Surrogate-model predictions

{"formula": "silicon", "case": "substitutional Ag on the Si sublattice paired with a Cr_i interstitial", "xc": "ML-predicted HSE06", "binding energy (attraction positive) for Ag_Si(0) + Cr_i(+1) → Ag_Si–Cr_i(+1) [eV]": 1.03}
{"formula": "zinc-blende GaAs", "case": "Re_Ga-V_Ga complex", "xc": "ML-estimated HSE06", "binding energy of the neutral pair [eV]": 1.38}
{"formula": "corundum (Al2O3)", "case": "complex of the K_i defect and the Sn-on-Al substitution at nearest-neighbour separation", "xc": "ML-estimated HSE06", "remark": "shallow levels aren't counted", "thermodynamic +2/0 level above the valence band [eV]": 5.24}
{"formula": "diamond-cubic Ge", "case": "complex of substitutional Bi on the Ge sublattice and a Cu_i interstitial", "xc": "ML-HSE06", "remark": "shallow levels aren't counted", "ε(+2/0) referenced to the valence band edge [eV]": 0.61}